- In<sub>7</sub>Cr<sub>24</sub>PN<sub>32</sub> in Cm, no. 8, (0 1 0)-oriented surface: ML-r²SCAN surface energy 1.65 J/m²